Crystal & Space group & Case & Theory & Surface energy [J/m²] \\
\hline
CuNi$_{2}$Si$_{3}$Sr$_{16}$(1 0 0) & C2/m & - & ML-r2SCAN+rVV10 & 0.47 \\
Ba2P2Te6 & P21/c & (010) surface & ML-DFT-r2SCAN & 0.21 \\
YPd$_{3}$Zn$_{2}$ intermetallic & P6/mmm & (11$\bar{2}$1) facet & ML-DFT-r2SCAN & 1.37 \\
PbTi3Al6Th2O18 & P321 & (11-20) surface & ML-r2SCAN+U & 1.31 \\